Estimates from a network trained on simulations for known or invented materials (not first-principles results).

ML-r²SCAN+D4 run on Tl₃ScSe₃ (P2₁/m, No. 11), temperature: 300 finished: isotope-pure κph at T = 300 K, averaged over directions (BTE, r2SCAN) = 0.53 W/(m·K)
ML-r²SCAN run on LiMg₆ScO₈ (P4/mmm, No. 123) finished: isotope-pure κph at T = 300 K, averaged over directions (BTE, r2SCAN) = 15.6 W/(m·K)
ML-r²SCAN+rVV10 run on Gd₂SiCl₂ (P3̄m1, No. 164), at 300 K finished: isotope-pure lattice thermal conductivity (LTC) = 6.1 W/(m·K)
ML-r²SCAN run on Na₂NiO₂ (Cmc2₁, No. 36), at 300 K finished: isotope-pure lattice thermal conductivity (LTC) = 9.5 W/(m·K)
ML-r²SCAN+U run on NiGeF₆ (R3̄, No. 148), at 300 K finished: isotope-pure lattice thermal conductivity (LTC) = 9.4 W/(m·K)
ML-r²SCAN run on NdTm3S7 (P-1), at 300 K finished: isotope-pure lattice thermal conductivity (LTC) = 2.83 W/(m·K)
ML-r²SCAN run on K2PdC2 (P-3m1), at 300 K finished: isotope-pure lattice thermal conductivity (LTC) = 6.8 W/(m·K)
ML-r²SCAN run on Bi₂OS₂ (Cmcm, No. 63), temperature: 300 finished: isotope-pure κph at T = 300 K, averaged over directions (BTE, r2SCAN) = 1.74 W/(m·K)
ML-r²SCAN run on Sc₂Sn₂O₇ (P2₁/m, No. 11), at 300 K finished: isotope-pure lattice thermal conductivity (LTC) = 3.5 W/(m·K)
ML-r²SCAN run on Ag₃PO₄ (silver(I) phosphate) (Pmn2₁, No. 31), at 300 K finished: isotope-pure lattice thermal conductivity (LTC) = 0.75 W/(m·K)
ML-r²SCAN+rVV10 run on Rb₂SrGeO₄ (P2₁2₁2₁, No. 19), temperature: 300 finished: isotope-pure κph at T = 300 K, averaged over directions (BTE, r2SCAN) = 0.86 W/(m·K)
ML-r²SCAN run on Ba6Sr6La6HfBi2O20 (P-1), at 300 K finished: isotope-pure lattice thermal conductivity (LTC) = 1.68 W/(m·K)
ML-r²SCAN run on LiAlO₂ (lithium metaaluminate) (I4̄2d, No. 122), temperature: 300 finished: isotope-pure κph at T = 300 K, averaged over directions (BTE, r2SCAN) = 29.5 W/(m·K)
ML-r²SCAN+U run on GeSO₄ (Pnma, No. 62), at 300 K finished: isotope-pure lattice thermal conductivity (LTC) = 1.50 W/(m·K)
ML-r²SCAN run on LiNi2GaS4 (I-42m) finished: isotope-pure κph at T = 300 K, averaged over directions (BTE, r2SCAN) = 13.4 W/(m·K)
ML-r²SCAN run on Sr₂Ga₂O₅ (P1̄, No. 2), at 300 K finished: isotope-pure lattice thermal conductivity (LTC) = 2.71 W/(m·K)